Formula; Space group; Case; Method; Remark; Result
CaZrC2; No. 166; neutral vacant carbon site, at the C-rich extreme; ML-r2SCAN; -; energy of formation 0.5 eV
Na7La8Sc3Te20; No. 17; -; ML-r2SCAN; -; predicted band gap 1.2 eV
LaCu3Mo6As2S6; No. 148; -; ML-r2SCAN+D4; -; E_f -0.7 eV per atom
PtP2 (platinum diphosphide); No. 205; nitrogen replacing phosphorus, growth conditions most conducive to defect formation; ML-r2SCAN with HSE06 band edges; further charges may be stable; defect formation energy at mid-gap 2.4 eV
Y3MnB7; No. 63; -; ML-r2SCAN; -; electrical resistivity at 300 K 77 uOhm cm
MgRhSi6; No. 146; -; ML-r2SCAN; -; predicted band gap 0.0 eV
MgHBr; No. 166; -; ML-r2SCAN+rVV10; -; B0 24 GPa
P42/nmc Zn3P2(001) on Pnma Sr2Sn(001); -; -; ML-r2SCAN+rVV10; this method failed a lab check; work of separation W_sep 1.3 J/m^2
ScHgO2Cl(111); No. 11; -; ML-r2SCAN+D4; -; ionization potential 6.9 eV
V2C on InAlAs2(001); -; -; ML-r2SCAN with HSE06 band edges; this method failed a lab check; Schottky barrier Φn 0.5 eV
amorphous Al52Si21Ti14Y13 oxynitride with 72% N; -; -; ML-r2SCAN+rVV10; a learned potential made the glass; per-atom formation energy -1.9 eV per atom
SrBe13(100); No. 226; -; ML-RPBE; -; DFT-RPBE OH adsorption energy -1.9 eV
LaYCo4B4; No. 12; -; ML-PBEsol; -; B0 161 GPa
ZnPbBiP(11-26); No. 160; -; ML-r2SCAN+rVV10; -; vacuum work function 4.2 eV
amorphous lanthanum silicon aluminum oxynitride (Si/(La+Si+Al) = 0.35, Al/(La+Si+Al) = 0.29, N/(N+O) = 0.18); -; -; ML-r2SCAN; a learned potential made the glass; ΔE_form -2.9 eV per atom
NdPS; No. 62; selenium replacing sulfur; ML-r2SCAN with HSE06 band edges; "further charges may be stable; 4f levels left out"; E(0/-1) - E_VBM 1.2 eV
Sr2Sb2Se5(012); No. 19; -; ML-r2SCAN; -; E_surf 0.3 J/m^2
W6C5; C2/m; (010) surface; ML-r2SCAN; -; E_surf 2.7 J/m^2
SbSe2; No. 5; fluorine replacing selenium; ML-HSE06; further charges may be stable; E(+1/0) - E_VBM 1.1 eV
amorphous H31C31Si15N23 at 2.404 g/cm³; -; -; ML-r2SCAN+rVV10; a learned potential made the glass; per-atom formation energy -0.3 eV per atom
Mg4Si; No. 156; -; ML-r2SCAN; -; E_f 0.0 eV per atom
Ra3Ac(BO3)3; No. 148; -; ML-HSE06; -; predicted band gap 5.4 eV
cubic LiBr(100) covered by cubic Ni3Ge(110); -; -; ML-r2SCAN+rVV10 with HSE06 band edges; this method failed a lab check; Schottky barrier Φn 2.8 eV
V3Sb on SiGe(001); -; -; ML-r2SCAN with HSE06 band edges; this method failed a lab check; Schottky barrier Φn 0.6 eV